Estimated by a model fitted to DFT

formula  space group  system  theory  remark  result
monoclinic HfO2  P21/c  Be on Hf's site next to interstitial H  surrogate HSE06  shallow levels aren't counted  -1/-3 level relative to the VBM 4.82 eV
B4 ZnO  -  extra, interstitial Be atom beside Hf substituting for Zn  surrogate HSE06  shallow levels aren't counted  ε(+4/+2) − E_V 2.04 eV